Estimated by a model fitted to DFT

Task: estimate the estimated HSE06 result for a pair made of interstitial Li and a Si self-interstitial in c-Si.
Answer: binding energy (Liᵢ• + Siᵢ′ → (Liᵢ-Siᵢ)×, energy cost of separating the pair) 1.16 eV

Task: estimate the ML-estimated HSE06 result for Zr migration by the vacancy mechanism in CaF2 (Fm-3m) (fluorite-type, on Ca's site, paired with a vacancy of Ca, charge 0).
Answer: migration barrier 2.78 eV